Properties predicted by machine learning.

| compound | symmetry | case | functional | remark | result |
|---|---|---|---|---|---|
| Ta6TiVRu8 | P-43m | - | ML-r²SCAN | - | ΔE_f -0.42 eV per atom |
| Cl6Eu4Te | P63mc, #186 | Eu diffusing interstitially, ion charge: 2, path: the easiest | ML-r²SCAN+rVV10 on a learned potential's paths | - | E_mig 1.81 eV |
| Ir (110)/RuTe2 (100) | - | - | ML-r²SCAN+rVV10 with HSE06 band edges | this method failed a lab check | barrier height Φ_Bn -0.34 eV |
| AlH5Ra | Pna21, #33 | evaluated at temperature T = 300 K | ML-r²SCAN | - | k_L (no isotope scattering) 2.87 W/m-K |